# Surrogate-model predictions for materials that may not exist

trigonal Co$_{10}$Sn$_{5}$Bi$_{3}$ [#164] was studied in ML-DFT-r2SCAN, where its plasma frequency ω$_{p}$ equals 2.91 eV.

Within ML-DFT-HSE06, the (010) surface of WO(PO4) [Cc] (from the bulk band edges) is found to have a valence band maximum below the vacuum level of 7.21 eV.